Estimated by a model fitted to DFT

| Compound | Functional | Remark | W_sep [J m⁻²] |
|---|---|---|---|
| I4/mcm Fe2B(101) on R-3m ScAlCO(01-12) | estimated r2SCAN+rVV10 | this method failed a lab check: work of separation | 1.65 |
| Fm-3m VN(100)/Pm-3m YbPd(110) stack | estimated r2SCAN+rVV10 | - | 1.81 |
| P6_3/mmc Ti(0001)/P-4m2 InGaP2(001) [zincblende (100)] stack | estimated r2SCAN+rVV10 | this method failed a lab check: work of separation | 3.35 |
| C2/c BiVO4(010)/Pm-3m K3OI(100) stack | estimated r2SCAN+rVV10 | - | 1.62 |
| I4_1/amd YSi2(001)/P4/nmm LaSF(101) stack | estimated r2SCAN+rVV10 | this method failed a lab check: work of separation | 1 |
| Fm-3m ScSe(100)/P2_1/c SrNb2O6(010) stack | estimated r2SCAN+rVV10 | this method failed a lab check: work of separation | 1.08 |
| TaC(001) with a Ti(0001) overlayer | estimated r2SCAN+rVV10 | this method has passed no lab check, and failed one on pairs that react | 3.95 |
| P63/mmc Ti2AlC(0001) on P42/mnm RuO2(100) | estimated r2SCAN+rVV10 | - | 5.5 |